Formula	Symmetry	Case	Functional	Remark	Result
monoclinic RhHf$_2$Na$_3$O$_5$	P2$_1$/m	-	ML-DFT-r2SCAN	without LO-TO splitting	top zone-centre optical mode 691 cm⁻¹
non-crystalline SiBO$_x$N$_y$ (Si:B = 79:21, O:N = 88:12)	-	-	ML-r2SCAN+rVV10	a learned potential made the glass	formation energy relative to the pure elements -2.61 eV atom⁻¹
In$_{0.5625}$Ga$_{0.4375}$As/In$_{0.875}$Al$_{0.125}$As$_{0.75}$Sb$_{0.25}$ heterostructure (substrate: AlAs$_{0.55}$Sb$_{0.45}$(001))	-	-	ML-HSE06+SOC	this method failed a lab check	conduction band offset E$_c$(In$_{0.875}$Al$_{0.125}$As$_{0.75}$Sb$_{0.25}$) − E$_c$(In$_{0.5625}$Ga$_{0.4375}$As) 0.09 eV
tetragonal Ir$_3$Ca$_2$Sr$_4$N$_6$	I4/mmm	-	ML-DFT-r2SCAN	-	G 45.2 GPa
non-crystalline SiLaO$_x$N$_y$ (Si:La = 79:21, O:N = 53:47)	-	-	ML-DFT-r2SCAN	a learned potential made the glass	static relative permittivity 10.8
non-crystalline La$_{0.74}$Bi$_{0.13}$Mg$_{0.08}$Si$_{0.05}$O$_{1.485}$	-	-	ML-r2SCAN with HSE06's shift	a learned potential made the glass; this method failed a lab check	predicted Tauc-plot optical bandgap 3.78 eV
CdCl$_2$(0001) on top of RbN$_3$(001)	-	-	ML-r2SCAN+rVV10	this method failed a lab check	work of separation 0.18 J m-2
non-crystalline Nb$_{0.53}$Si$_{0.26}$Zr$_{0.11}$Al$_{0.1}$O$_{2.215}$	-	-	ML-r2SCAN+rVV10	a learned potential made the glass	E 71 GPa
cubic AgZr	Pm-3m	$\mathrm{Ag_{i}}$ diffusion, path: the easiest	ML-r2SCAN on a learned potential's paths	-	migration barrier 0.06 eV
Ba(110)/monoclinic tungsten trioxide-type WO$_3$(010)	-	-	ML-r2SCAN+rVV10	this method failed a lab check	work of separation 2.82 J m-2
hexagonal RhHfAs	P-62m	-	ML-DFT-PBEsol	-	bulk resistivity at room temperature 96 micro-ohm cm
HfSe$_3$(10-1) grown on CuGaSe$_2$(110)	-	-	ML-r2SCAN+rVV10 with HSE06 band edges	-	valence band offset E$_v$(HfSe$_3$) − E$_v$(CuGaSe$_2$) 0.30 eV
largely disordered V$_3$Pt in contact with amorphous ZrO$_2$	-	-	ML-DFT-r2SCAN	a learned potential made the glass	unrelaxed W$_{sep}$ 3.81 J m-2
Zr7Co	I4/mmm	-	ML-DFT-r2SCAN	-	incompressibility 96 GPa
non-crystalline SiLaTiO$_x$N$_y$ (Si:La:Ti = 51:36:13, O:N = 64:36)	-	-	ML-DFT-r2SCAN	a learned potential made the glass	predicted bandgap with tail states 2.44 eV
ZrGeO$_4$(001) grown on TiO$_2$(101) (I4$_1$/amd)	-	-	ML-r2SCAN+rVV10 with HSE06 band edges	-	valence band offset E$_v$(ZrGeO$_4$) − E$_v$(TiO$_2$) -0.43 eV
monoclinic TiLi$_2$P$_2$S$_6$	C2/c	-	ML-r2SCAN+rVV10	-	hole effective mass 1.80 mₑ
cubic NiAs (nickel arsenide)	Fm-3m	(100) face	ML-DFT-r2SCAN	-	workfunction 4.90 eV
Pnma SrGd2O4(001) on Pmc21 AlGaN2(010) [wurtzite (10-10)]	-	-	ML-r2SCAN+rVV10 with HSE06 band edges	4f levels left out	valence band offset E$_v$(SrGd$_2$O$_4$) − E$_v$(AlGaN$_2$) -0.64 eV
Sc5MgB4N4	R-3m	-	ML-DFT-r2SCAN	-	bulk resistivity at room temperature 27.9 micro-ohm cm
rhombohedral GeTe (germanium telluride)	R3m	Zr replacing Ge ($\mathrm{Zr_{Ge}}$), in the growth that favours it most	ML-r2SCAN+rVV10 with HSE06 band edges	further charges may be stable	midgap formation energy 1.67 eV
tetragonal PbZn$_2$Ho$_2$	P4/mbm	(201) face	ML-DFT-r2SCAN	-	workfunction 3.79 eV
monoclinic NaOsP$_2$O$_8$	C2/m	-	ML-DFT-r2SCAN	-	CBM effective mass 4.2 mₑ
β-Al$_{1.25}$In$_{0.5}$Ga$_{0.25}$O$_3$/β-Al$_{1.5}$In$_{0.25}$Ga$_{0.25}$O$_3$ heterostructure (substrate: β-Al$_{0.5}$Ga$_{1.5}$O$_3$(−201))	-	-	an ML model of a dielectric-dependent hybrid+SOC	this method failed a lab check	conduction band offset E$_c$(β-Al$_{1.5}$In$_{0.25}$Ga$_{0.25}$O$_3$) − E$_c$(β-Al$_{1.25}$In$_{0.5}$Ga$_{0.25}$O$_3$) 0.42 eV
Cd2(OH)SI	R-3m	-	ML-HSE06+D3	-	ΔH$_f$ -0.80 eV atom⁻¹
non-crystalline Ta$_{0.66}$W$_{0.34}$O$_{2.67}$	-	-	ML-r2SCAN+rVV10	a learned potential made the glass	formation energy relative to the pure elements -2.72 eV atom⁻¹
LaScO3/La0.5Bi0.5In0.5Y0.5O3 on Ba0.5Ca0.5ZrO3(001)	-	-	an ML model of a dielectric-dependent hybrid+SOC	this method failed a lab check	conduction band offset E$_c$(La$_{0.5}$Bi$_{0.5}$In$_{0.5}$Y$_{0.5}$O$_3$) − E$_c$(LaScO$_3$) -1.20 eV
GaN with an amorphous Ti$_{0.6}$Al$_{0.4}$O$_{1.31}$N$_{0.33}$ overlayer	-	-	ML-r2SCAN with hybrid band edges	a learned potential made the glass; this method failed a lab check	electron barrier height 0.67 eV
orthorhombic SrPbF$_6$ (strontium hexafluoroplumbate)	Cmm2	-	ML-r2SCAN0	-	static dielectric constant ε$_0$ 7.6
hexagonal AgTiDy	P-62m	-	ML-DFT-r2SCAN	-	incompressibility 78 GPa
orthorhombic Au$_6$MnMg$_5$	Immm	(150) face	ML-DFT-r2SCAN	-	workfunction 4.03 eV
Au(100)/CaF$_2$(111) interface	-	-	ML-r2SCAN+rVV10 with HSE06 band edges	this method failed a lab check	Φ$_{Bn}$ 4.41 eV